{"compound": "Fr4TlSbCl12", "space_group": "I4_1/amd, #141", "system": "(101) surface plane, from the bulk band edges", "method": "ML-DFT-HSE06", "ionization potential [eV]": 7.14}